Re: ML-estimated average atomic volume of KGaS2
It's 24.2 Å³. Re: ML-estimated formation enthalpy of Cd3N2
It's 0.35 eV atom⁻¹. Re: ML-estimated refractive index of Zn(NH3)2I2
It's 1.75. Re: ML-estimated incompressibility of Hf3Ta0.95Si0.05Zr8
It's 99 GPa. Re: ML-estimated band gap of Li2SrGeSe4
It's 2.49 electronvolts. Re: ML-estimated refractive index of cryolite-type Na3GaF6
It's 1.39. Re: ML-estimated band gap of Ba2AlSbO6
It's 3.57 electronvolts. Re: ML-estimated incompressibility of Ag13RuO6
It's 79 GPa. Re: ML-estimated Debye temperature of SrCu2Se3
It's 233 K. Re: ML-estimated band gap of CoHgOBr
It's 2.10 electronvolts. Re: ML-estimated indentation hardness of PtAu
It's 0.66 gigapascals. Re: ML-estimated Debye temperature of K3Zn2TaO6
It's 452 K. Re: ML-estimated Debye temperature of Cr0.84Fe0.16
It's 575 K. Re: ML-estimated shear modulus of PrB5.8113Ge0.0587
It's 112 gigapascals. Re: ML-estimated shear modulus of Rb2SnCdSe4
It's 11.0 gigapascals. Re: ML-estimated highest zone-centre phonon frequency of Cs4BeAg2Sb2Cl14
It's 490 cm-1.